# Learned estimates of DFT results for known or invented materials

ML-r²SCAN+rVV10, quasi-harmonic to first order run on Tl2Cu2S3 (Pnma) finished: direction-averaged linear expansion coefficient αL(300 K) computed with the r2SCAN functional = 22.5 10⁻⁶/K